Output of a DFT surrogate for real and hypothetical materials (not calculations).

With ML-HSE06 + spin-orbit coupling, we obtain for the InAs/InPSb (Sb fraction 0.375) heterojunction, (001) orientation, at the in-plane lattice constant of GaSb (remark: this method failed a lab check) a hole barrier from the first layer into the second of -0.2 eV.
Calculations on the InAlAs (In fraction 0.875)/AlSb heterojunction, (001) orientation, at the in-plane lattice constant of In$_{0.1875}$Al$_{0.8125}$Sb with ML-HSE06 + spin-orbit coupling (remark: this method failed a lab check) yield a hole barrier from the first layer into the second of -0.1 eV.
With ML-HSE06 + spin-orbit coupling, we obtain for the Si/Si$_{0.75}$Ge$_{0.21875}$Sn$_{0.03125}$ heterojunction, (001) orientation, at the in-plane lattice constant of Ge (remark: this method failed a lab check) a hole barrier from the first layer into the second of -0.1 eV.
Calculations on In0.5Ga0.5P/In0.0625Al0.5625Ga0.375As0.3125P0.6875 on In0.4375Ga0.5625P(001) with ML-HSE06 + spin-orbit coupling (remark: this method failed a lab check) yield a hole barrier from the first layer into the second of 0.1 eV.